{"formula": "monoclinic InSb₃Se₆", "sg": "P2₁/m", "xc": "ML-r2SCAN and r2SCAN+rVV10", "high-frequency dielectric constant ε_∞": 12.1}
{"formula": "monoclinic MgWO₄·H₂O", "sg": "P2₁/c", "xc": "ML-hybrid DFT (HSE06)", "high-frequency dielectric constant ε_∞": 2.68}
{"formula": "monoclinic K₂ZnZrSeS₃", "sg": "Cm", "xc": "ML-r2SCAN and r2SCAN+rVV10", "high-frequency dielectric constant ε_∞": 5.66}
{"formula": "trigonal Na₂SrSiO₄", "sg": "P3₁21", "xc": "ML-DFT (r2SCAN)", "high-frequency dielectric constant ε_∞": 2.64}
{"formula": "triclinic Sr₅As₂OS", "sg": "P1̄", "xc": "ML-r2SCANh", "high-frequency dielectric constant ε_∞": 5.72}
{"formula": "rhombohedral Co₂Pt₃O₈", "sg": "R3̄m", "xc": "ML-HSE06, on the structure from r2SCAN+U", "high-frequency dielectric constant ε_∞": 5.91}
{"formula": "BaY2O4", "sg": "Cmcm", "xc": "ML-DFT (r2SCAN)", "high-frequency dielectric constant ε_∞": 3.95}
{"formula": "PbDy2Te4", "sg": "P2/m", "xc": "ML-hybrid DFT (HSE06)", "high-frequency dielectric constant ε_∞": 9.1}
{"formula": "BaSnB2SO8", "sg": "Pbcn", "xc": "ML-DFT (r2SCAN)", "high-frequency dielectric constant ε_∞": 3.07}
{"formula": "Ca2SiO4", "sg": "Cmc21", "xc": "ML-DFT (r2SCAN)", "high-frequency dielectric constant ε_∞": 3.33}
{"formula": "tetragonal CaGeTe₂", "sg": "P4/mmm", "xc": "ML-r2SCAN and r2SCAN+rVV10", "high-frequency dielectric constant ε_∞": 21.5}
{"formula": "rhombohedral TlIn₁₁Th₂(BO₃)₁₄", "sg": "R3̄", "xc": "ML-DFT (r2SCAN)", "high-frequency dielectric constant ε_∞": 3.55}
{"formula": "tetragonal BaNd₂PtO₅", "sg": "P4/mbm", "xc": "ML-DFT (r2SCAN)", "high-frequency dielectric constant ε_∞ (r2SCAN)": 5.20}
{"formula": "monoclinic LiDyO₂", "sg": "P2₁/c", "xc": "ML-DFT (r2SCAN)", "high-frequency dielectric constant ε_∞ (r2SCAN)": 3.54}
{"formula": "Cu2Ge2O5", "sg": "Pnma", "xc": "ML-DFT (r2SCAN)", "high-frequency dielectric constant ε_∞": 4.16}
{"formula": "orthorhombic CuPdO₂", "sg": "Pmna", "xc": "ML-r2SCAN and HSE06", "high-frequency dielectric constant ε_∞": 6.57}
{"formula": "rhombohedral MgMn₄O₈", "sg": "R3̄m", "xc": "ML-r2SCAN+U and HSE06", "high-frequency dielectric constant ε_∞": 4.84}
{"formula": "tetragonal Li₂B₃O₄N", "sg": "I4̄m2", "xc": "ML-hybrid DFT (HSE06)", "high-frequency dielectric constant ε_∞": 3.03}
{"formula": "monoclinic KRb₂Mg₂TeBr₁₁", "sg": "P2₁/m", "xc": "ML-DFT (r2SCAN)", "high-frequency dielectric constant ε_∞": 3.38}
{"formula": "chantalite (CaAl₂SiO₄(OH)₄)", "xc": "ML-DFT (r2SCAN)", "high-frequency dielectric constant ε_∞ (r2SCAN)": 2.74}
{"formula": "ScGa7Ag8Te16", "sg": "P21", "xc": "ML-r2SCANh", "high-frequency dielectric constant ε_∞": 8.5}
{"formula": "tetragonal Sr₂BeTi₂O₇", "sg": "P4̄2₁m", "xc": "ML-DFT (r2SCAN)", "high-frequency dielectric constant ε_∞": 3.51}
{"formula": "monoclinic Ba₂BeN₂", "sg": "C2/m", "xc": "ML-DFT (r2SCAN)", "high-frequency dielectric constant ε_∞ (r2SCAN)": 5.78}
{"formula": "SnBrCl", "sg": "Pnma", "xc": "ML-hybrid DFT (HSE06)", "high-frequency dielectric constant ε_∞": 5.07}